Surrogate-model predictions

4H-carborundum, substitutional molybdenum on the silicon site complexed with substitutional beryllium on the carbon site | estimated HSE06 | binding energy (positive if they attract) (Be_C(0) + Mo_Si(+1) → Be_C–Mo_Si(+1)): 2.3 eV
monoclinic hafnium zirconate (HfZrO4) (Pc, #7), substitutional phosphorus on the oxygen site complexed with substitutional iron on the zirconium site, ordered alloy structure | estimated HSE06 | binding energy (positive if they attract) (Fe_Zr(-1) + P_O(+7) → Fe_Zr–P_O(+6)): 2.35 eV